ML estimates for possibly hypothetical materials.

[ML-r²SCAN+rVV10] amorphous Si24.2La13O52.8N10.1 (remark: a learned potential made the glass): formation energy = -3.0 eV per atom
[ML-HSE06] tetragonal BaK2O2 (I41/amd), substitutional Co impurity at the O site (CoO) (remark: further charges may be stable): ε(0/−) − Ev = 3.0 eV
[ML-r²SCAN with HSE06 band edges] cubic silicon (Si) (Fd-3m), substitutional Al (AlSi) (remark: further charges may be stable): ε(0/−) − Ev = 0.1 eV
[ML-r2SCAN] orthorhombic LaGaMo (Pnma): bulk elastic modulus = 82 GPa
[ML-r²SCAN+rVV10] orthorhombic NaPtGa2(010) slab (Cmcm): electron work function = 2.7 eV
[ML-r2SCAN] orthorhombic CaPd2Au (Pnma): Drude plasma frequency = 3.6 eV
[ML-r2SCAN] NaLiSi2 (C2/c), (11-2) surface, from the bulk band edges: ionization potential = 3.7 eV
[ML-r²SCAN+rVV10] tetragonal InGaP2(112) [zincblende (110)]/orthorhombic InS(101) interface (remark: this method failed a lab check): ideal work of separation = 0.7 J m-2
[ML-r2SCAN] cubic Zr4Re2N (Fd-3m): Drude plasma frequency = 2.1 eV
[ML-r²SCAN+U, with HSE06's ε∞] orthorhombic MgZnMnO4 (Imma): static dielectric constant ε0 = 11
[ML-r²SCAN+rVV10] amorphous indium phosphorus zirconium zinc oxide (In0.66P0.17Zr0.1Zn0.07O1.685) (remark: a learned potential made the glass): volumetric mass density = 5.9 g/cm3
[ML-r²SCAN+rVV10] Fm-3m NaBr(100) on I-42m Cu2WS4(001) (remark: this method failed a lab check): ideal work of separation = 0.2 J m-2